Estimates, from a fitted model

For each compound: ML-estimated Debye temperature Θ_D [K]; ML-estimated atomic volume [Å³]; ML-estimated Young's modulus [GPa]
FeBRh: 455 10.46 246
strontium barium tungsten oxide (Sr₂BaWO₆): 325 15.35 114
BaNi2Mg2: 230 22.7 50
SrMn2As2H8O12: 399 10.43 66
LiMg₄PSb₂: 322 24.2 64
Ge0.41Bi0.59 (P63/mmc): 141 28.3 42.6
DyInMn intermetallic (P6̄2m): 245 22.7 95
GdGaFe₃CoPd₂: 281 14.98 127
cobalt hydride (CoH₂): 607 5.79 173
Cu0.05Zr0.85Ga0.15Te3: 186 29.7 47.4
C₃Ca₂LiMo (P4/mbm): 400 15.36 96
TmCo3Si: 389 13.74 193
TmAgCr2: 262 18.28 100
iridium indium rhodium selenide (Ir₀.₅₃₃₆In₀.₀₄₆₄Rh₀.₃₆Se₂): 242 19.16 116
Fe₀.₇₄Co₀.₂₆Sb₂S₄ (Pnma): 246 21.5 50
SiS₃: 237 23.9 22.5
S₂AuCl: 147 23.5 23.7
strontium nickel phosphide (SrNiP₃): 386 18.39 119
BaAg₃Pd₂Ni₂ intermetallic: 231 17.95 90
SeNi₂As₂: 283 16.02 104
PrSi₃Rh: 384 17.48 161
scandium tantalum boride (Sc₆Ta₆B): 278 19.70 132
tantalum vanadium silicide (Ta₂V₃.₃₆Si₀.₆₄): 375 14.94 246
Cu₀.₆In₀.₂₄Pb₀.₀₀₆₄Sn₀.₁₅₃₆ intermetallic: 254 16.13 100